Machine-learning estimates for known or invented materials (not simulated directly):

With ML-r2SCAN+rVV10 with HSE06 band edges, we obtain for bcc W (100)/cubic CdS (110) (remark: this method failed a lab check) an electron barrier of 0.0 eV. Calculations on Pm-3m ScAl3(110) on C2/c Al2Ge2O7(100) with ML-r2SCAN+rVV10 with HSE06 band edges (remark: this method failed a lab check) yield an electron barrier of 1.3 eV. Calculations on hexagonal La (0001)/SbI3 (01-12) with ML-r2SCAN+rVV10 with HSE06 band edges (remark: this method failed a lab check) yield an electron barrier of 0.7 eV. Calculations on MnPt (110)/monoclinic ZrO2 (110) with ML-r2SCAN+rVV10 with HSE06 band edges (remark: this method failed a lab check) yield an electron barrier of 1.7 eV.